crystal & symmetry & case & method & remark & result \\
\hline
Nb$_2$KO$_4$ & Pmmn, no. 59 & - & ML-DFT (r2SCAN) & - & electrical resistivity at 300 K 75 micro-ohm cm \\
melt-quenched amorphous Sn$_9$Sb$_{19}$Se$_{72}$ (at.%) & - & - & ML-r²SCAN+rVV10 & a learned potential made the glass & Young's modulus 19 GPa \\
crystalline Ti$_3$Hf/amorphous Al$_2$O$_3$, interfacial oxygen 7 nm⁻² & - & - & ML-DFT (r2SCAN) & a learned potential made the glass; this method failed a lab check & effective work function (EWF) 3.5 eV \\
junction between In$_{0.9375}$Al$_{0.0625}$As$_{0.5}$P$_{0.5}$ and MgTe$_{0.25}$S$_{0.75}$ on a (110) InP substrate & - & - & ML-HSE06 + SOC & this method failed a lab check & VBO (In$_{0.9375}$Al$_{0.0625}$As$_{0.5}$P$_{0.5}$ relative to MgS$_{0.75}$Te$_{0.25}$) 1.1 eV \\
IrMgO$_3$ & Pnma, no. 62 & neutral O-site vacancy, at the O-rich extreme & ML-DFT (r2SCAN) & - & E$_{form}$ 3.5 eV \\
cubic Rb$_2$Se(110)/orthorhombic LaScO$_3$(100) heterostructure & - & - & ML-r²SCAN+rVV10 with HSE06 band edges & - & VBO (Rb$_2$Se relative to LaScO$_3$) 1.5 eV \\
ML MoSi$_2$N$_4$ supported on NiTe$_2$ & - & - & ML-r²SCAN+rVV10 with HSE06 band edges & this method failed a lab check & electron injection barrier 0.9 eV \\
junction between LaSc$_{0.5}$Al$_{0.5}$O$_3$ and LaSc$_{0.25}$Al$_{0.75}$O$_3$ on a (001) KTaO$_3$ substrate & - & - & an ML model of a dielectric-dependent hybrid + SOC & this method failed a lab check & VBO (LaAl$_{0.5}$Sc$_{0.5}$O$_3$ relative to LaAl$_{0.75}$Sc$_{0.25}$O$_3$) -0.1 eV \\
C30H34As8O8 & P-1 & - & ML-hybrid DFT (HSE06) & - & estimated electronic band gap 3.6 eV \\
NaSr2LaBe8N8 & P422 & - & ML-DFT (r2SCAN) & - & formation enthalpy -1.2 eV/atom \\
Y3Ni on amorphous Al2O3 with 7 O/nm² between them & - & - & ML-DFT (r2SCAN) & a learned potential made the glass; this method failed a lab check & effective work function (EWF) 3.2 eV \\
GaBiP$_2$ & P$\bar{4}$m2, no. 115 & Bi$_{\mathrm{i}}$ diffusion, ion charge: 3, path: the easiest & ML-HSE06 on a learned potential's paths & - & E$_{mig}$ 0.4 eV \\
junction between β-Ga$_2$O$_3$ and β-Ga$_{0.5}$Al$_{1.5}$O$_3$ on a (010) β-Ga$_2$O$_3$ substrate & - & - & an ML model of a dielectric-dependent hybrid + SOC & this method failed a lab check & CBO (β-Al$_{1.5}$Ga$_{0.5}$O$_3$ relative to β-Ga$_2$O$_3$) 1.5 eV \\
In2NiP2 & C2/m & (20-1) surface & ML-r²SCAN+rVV10 & - & E$_{surf}$ 0.7 J/m² \\
Cu$_6$Zr$_2$Ge & Fm$\bar{3}$m, no. 225 & (111) facet & ML-DFT (r2SCAN) & - & work function Φ 4.6 eV \\
TaNi$_3$ in contact with CdS(0001) & - & - & ML-DFT (r2SCAN) & - & interfacial energy 0.9 J/m² \\
Ca$_7$Sr & Fm$\bar{3}$m, no. 225 & (111) facet & ML-DFT (r2SCAN) & - & work function Φ 3.0 eV \\
InCuSrS$_3$ & Cmcm, no. 63 & - & ML-r²SCAN+rVV10 & - & bulk modulus 66 GPa \\
junction between CdS and AlN on a (110) GaAs substrate & - & - & ML-HSE06 + SOC & this method failed a lab check & CBO (AlN relative to CdS) 1.7 eV \\
MgSn$_2$PbTe$_4$ & Cm, no. 8 & - & ML-r²SCAN+rVV10 & - & isotopically pure average lattice thermal conductivity at 300 K (r2SCAN, BTE) 0.7 W m⁻¹ K⁻¹ \\
a-Mo$_{86}$Cu$_{14}$ (at.%) & - & - & ML-DFT (r2SCAN) & a learned potential made the glass & mass density ρ$_m$ 9.8 g/cm³ \\
titanium(IV) sulfide & P$\bar{3}$m1, no. 164 & Cr on the Ti site, optimal growth conditions for forming the defect & ML-r²SCAN+rVV10 with HSE06 band edges & further charges may be stable & formation energy ΔE$_f$ with the Fermi level at the center of the bandgap 0.1 eV \\
Ni$_5$Mn$_{10}$As$_6$P$_4$ & C2/c, no. 15 & - & ML-DFT (r2SCAN) & - & formation enthalpy -0.5 eV/atom \\
H11C9O4 & P-1 & at 300 K & ML-DFT (r2SCAN) & - & lattice contribution to thermal conductivity in the isotopically pure limit 1.6 W m⁻¹ K⁻¹ \\
KPtUSe3 & Cmcm & - & ML-r²SCAN+rVV10 & - & formation enthalpy -1.2 eV/atom \\
cubic ScAl$_3$(110) covered by cubic Cu$_3$Au(111), lattice match 2 & - & - & ML-r²SCAN+rVV10 & this method failed a lab check & interfacial work of separation 2.9 J/m² \\
SnBaP$_2$Se$_8$ & P$\bar{3}$, no. 147 & - & ML-r²SCAN+rVV10 & - & electron effective mass 0.25 m₀ \\
amorphous Si60La30Sc10 oxynitride with 12% N & - & - & ML-DFT (r2SCAN) & a learned potential made the glass & formation energy per atom -3.0 eV/atom \\
Mg2SiSe4 & I-42m & - & ML-DFT (r2SCAN) & without LO-TO splitting & top zone-centre optical mode 412 cm-1 \\
ML GaTe supported on Mg(10$\bar{1}$0) & - & - & ML-r²SCAN+rVV10 with HSE06 band edges & this method failed a lab check & electron injection barrier 0.4 eV \\
Tl$_2$PO$_3$F & C2/c, no. 15 & - & ML-hybrid DFT (HSE06) & - & high-frequency dielectric constant 3.4 \\
Ni5P16 & Pmma & - & ML-DFT (r2SCAN) & - & formation enthalpy -0.3 eV/atom \\